| compound | functional | remark | Schottky barrier Φn [eV] |
|---|---|---|---|
| Hf2Ni/Ga2AsSb (110) Schottky contact | ML-r2SCAN with HSE06 band edges | this method failed a lab check | 0.03 |
| PdSb2/AlGaN2 (000-1) Schottky contact | ML-r2SCAN with HSE06 band edges | this method failed a lab check | 2.58 |
| MoPt2Si3/diamond (001) Schottky contact | ML-r2SCAN with HSE06 band edges | this method failed a lab check | 4.62 |
| HfMo2/O-terminated diamond (110) Schottky contact | ML-r2SCAN with HSE06 band edges | this method failed a lab check | 3.29 |
| Ta3Sn/InGaP2 (001) Schottky contact | ML-r2SCAN with HSE06 band edges | this method failed a lab check | 0.84 |
| LaGe on β-Ga2O3(-201) | ML-r2SCAN with HSE06 band edges | this method failed a lab check | -0.26 |
| TiSe/GaSb (110) Schottky contact | ML-r2SCAN with HSE06 band edges | this method failed a lab check | 0.53 |
| RhO2/3C-SiC (001) Schottky contact | ML-r2SCAN with HSE06 band edges | this method failed a lab check | 0.58 |
| YS on α-Ga2O3(0001) | ML-r2SCAN with HSE06 band edges | this method failed a lab check | 0.18 |
| Zr3Ga2/β-Ga2O3 (-201) Schottky contact | ML-r2SCAN with HSE06 band edges | this method failed a lab check | -0.23 |
| NbAu2/GaAs (110) Schottky contact | ML-r2SCAN with HSE06 band edges | this method failed a lab check | 0.67 |
| LaCu2/3C-SiC (001) Schottky contact | ML-r2SCAN with HSE06 band edges | this method failed a lab check | 0.50 |
| RhIn/β-Ga2O3 (001) Schottky contact | ML-r2SCAN with HSE06 band edges | this method failed a lab check | 0.95 |
| YGa on AlAs(001) | ML-r2SCAN with HSE06 band edges | this method failed a lab check | 0.48 |
| ZrB2/AlN (0001) Schottky contact | ML-r2SCAN with HSE06 band edges | this method failed a lab check | 3.47 |
| Au2Bi on ZnTe(110) | ML-r2SCAN with HSE06 band edges | this method failed a lab check | 1.27 |
| Ca2In/Si (001) Schottky contact, with segregated As | ML-r2SCAN with HSE06 band edges | this method failed a lab check | 0.28 |
| Ru2B3/Si (110) Schottky contact, with segregated Zn | ML-r2SCAN with HSE06 band edges | this method failed a lab check | 0.51 |
| ScAl3/SiGe (110) Schottky contact | ML-r2SCAN with HSE06 band edges | this method failed a lab check | 0.56 |
| Rh2Sn/AlN (0001) Schottky contact | ML-r2SCAN with HSE06 band edges | this method failed a lab check | 2.53 |
| Hf2Ga3 on H-terminated diamond(111) | ML-r2SCAN with HSE06 band edges | this method failed a lab check | 4.83 |
| Nb2AlC/AlAs (001) Schottky contact | ML-r2SCAN with HSE06 band edges | this method failed a lab check | 0.66 |
| Ti3Au on Si(001), with segregated N | ML-r2SCAN with HSE06 band edges | this method failed a lab check | 0.32 |
| Lu3Si5/diamond (111) Schottky contact | ML-r2SCAN with HSE06 band edges | this method failed a lab check | 4.24 |